Estimates, from a fitted model

For each compound: ML-estimated resistivity [μΩ cm]; ML-estimated incompressibility [GPa]; ML-estimated highest Raman-active frequency [cm-1]; ML-estimated melting point T_m [K]
RhScSi, 80 160 390 2105
AsCTi₂, 81 180 580 2364
Ge₂Tb₂Zn (space group #127), 63 90 240 1781
Rh₁₆Si₃Ti₆, 71 230 330 2031
CeGa₅Rh, 31.2 100 260 1429
C₅FeHfNbTaZr (space group #225), 122 270 740 2767
CNi₂O₂Y, 59 160 1000 1629
Ca₀.₃Sr₀.₇Co₁.₉₂As₂ (space group #139), 71 64 280 1383
NiV, 27.3 190 260 1645
Fe₃Ni₁₂Si (space group #123), 15.8 200 320 1563
Pd₂SiY, 95 130 310 1655
AlHfNTi (space group #194), 36.5 180 570 2402
Mn3Sn2Se2, 320 45 230 1039
Ir2Ru3O10, 25.5 290 740 1705
Ni₂PbY, 65 100 210 1424
PbRh₂Zr, 74 160 180 1814
Hg2Pt3, 24.3 180 190 1312
Co3O, 78 170 450 1434
CrGePd (space group P63/mmc), 300 120 240 1257
CoSi0.82Ge0.18, 82 200 440 1568
C₄HfOTaZr, 79 260 880 2998
Ti0.9Ce0.1, 94 90 280 1584
Nb3Fe2Ge3C, 148 200 510 1753
NiPdTe₅, 46.2 59 210 958
PrMn₁.₉₅Nb₀.₀₅Si₂, 106 100 390 1796
AsFHgMn, 302 53 290 932
dipalladium oxide, 57 170 500 1404
GePd3C2, 45.4 160 820 1221
In₅N₂, 82 67 420 777
Er3Sn4Rh4, 67 120 230 1770
Nd0.8Y0.2, 80 34 130 1244
B₂Fe₃Yb, 117 170 590 1777